Compound, Symmetry, Case, Method, Remark, Ionization energy [eV]
monoclinic Cs₄AlHgSb₃As₂(101) surface, #11, from the bulk band edges, ML-HSE06, -, 2.96
orthorhombic HgMgTe₂ (mercury magnesium telluride), #31, "(110) facet, from the bulk band edges", ML-HSE06, -, 5.68
triclinic AgTa₂F₁₂ (silver tantalum fluoride), #2, "(001) facet, from the bulk band edges", ML-r2SCAN+rVV10, -, 9.68
triclinic Ho₂Zn(SO₄)₂(MoO₃)₂(011) surface, #2, from the bulk band edges, ML-r2SCAN, 4f levels left out, 6.88